Task: estimate the ML-PBE0 result for Li3O6SbZn2 (C2/m, No. 12).
Answer: static dielectric constant 19

Task: estimate the ML-r²SCAN and r²SCAN+rVV10 result for Sr3Ga2As4 (C2/c).
Answer: static dielectric constant 17

Task: estimate the ML-DFT-r2SCAN result for F2KNbO2 (C222_1, No. 20).
Answer: static dielectric constant 20

Task: estimate the ML-DFT-r2SCAN result for Gd3O6Y (Ia-3, No. 206).
Answer: static dielectric constant 14

Task: estimate the ML-DFT-r2SCAN result for terbium arsenate (TbAsO4) (P2_1/c, No. 14).
Answer: static dielectric constant 12

Q: What does ML-r²SCAN and HSE06 give for Ca2Cu6O12Pt3Zn (P-1, No. 2)?
A: The static dielectric constant is 11.

Q: What does ML-DFT-r2SCAN give for ErGaO4Zn (Pmmn, No. 59)?
A: The static dielectric constant is 15.

Task: estimate the ML-r²SCAN and r²SCAN+rVV10 result for C2F6O6S2Sn (C2/c, No. 15).
Answer: static dielectric constant 5.9

Q: What does ML-DFT-r2SCAN give for Al5As3Te3 (Pmm2, No. 25)?
A: The static dielectric constant is 10.

Q: What does ML-r²SCAN and HSE06 give for F18GeHg3Si2 (Cc, No. 9)?
A: The static dielectric constant is 7.

Task: estimate the ML-r²SCAN and r²SCAN+rVV10 result for Al7B2H2N9 (Cc, No. 9).
Answer: static dielectric constant 8

Q: What does ML-DFT-r2SCAN give for ClO4PSn (Pnma, No. 62)?
A: The static dielectric constant is 7.

Task: estimate the ML-r²SCAN and HSE06 result for SrLa2Mn2O6 (I4/mmm).
Answer: static dielectric constant 38

Q: What does ML-HSEsol give for Mg2O3SZn2 (C2, No. 5)?
A: The static dielectric constant is 7.

Q: What does ML-DFT-r2SCAN give for Al3As2AuSe2 (P-4m2, No. 115)?
A: The static dielectric constant is 11.

Task: estimate the ML-DFT-r2SCAN result for CdHfMg3O6 (R-3c, No. 167).
Answer: static dielectric constant 21

Task: estimate the ML-r²SCAN+D4 result for Lu3As5O12 (P1).
Answer: static dielectric constant 10

Task: estimate the ML-DFT-r2SCAN result for lutetium tantalate (LuTaO4) (I4_1/amd, No. 141).
Answer: static dielectric constant 13

Q: What does ML-DFT-r2SCAN give for barium hexafluoroplatinate (BaPtF6) (P-31c, No. 163)?
A: The static dielectric constant is 6.5.

Q: What does ML-r²SCAN+U and HSE06 give for Ba5F9O6Se2Ti (P-1, No. 2)?
A: The static dielectric constant is 11.

Task: estimate the ML-DFT-r2SCAN result for Hf2IrPd2RhSb4Ti2 (P-1, No. 2).
Answer: static dielectric constant 25

Task: estimate the ML-HSE06+D3 result for As16Be8HfSn7 (I-4, No. 82).
Answer: static dielectric constant 12

Q: What does ML-DFT-r2SCAN give for AuF6Y (P4/ncc, No. 130)?
A: The static dielectric constant is 5.9.

Q: What does ML-r²SCAN and r²SCAN+rVV10 give for Au2S3Si (C222, No. 21)?
A: The static dielectric constant is 7.

Task: estimate the ML-r²SCAN+U and HSE06 result for CsFeH3CP2O10 (P21/c).
Answer: static dielectric constant 6.4

Task: estimate the ML-r²SCAN and r²SCAN+rVV10 result for protactinium oxytribromide (PaOBr3) (P3_221, No. 154).
Answer: static dielectric constant 10

Task: estimate the ML-DFT-r2SCAN result for CuO8SmW2 (P-1, No. 2).
Answer: static dielectric constant 16

Q: What does ML-DFT-r2SCAN give for Ba9Br2O20Pd3Pu3 (P2_1, No. 4)?
A: The static dielectric constant is 19.

Q: What does ML-r²SCAN and r²SCAN+rVV10 give for As3Mg9P5SnZn (Pbam, No. 55)?
A: The static dielectric constant is 22.

Q: What does ML-r²SCAN and HSE06 give for Ca5Ge2MgO11Sr (Pm, No. 6)?
A: The static dielectric constant is 15.

Q: What does ML-r²SCAN+U and HSE06 give for CsF3V (R3m, No. 160)?
A: The static dielectric constant is 5.8.

Q: What does ML-HSEsol give for Rb2SSeSiTe (C2/m, No. 12)?
A: The static dielectric constant is 6.5.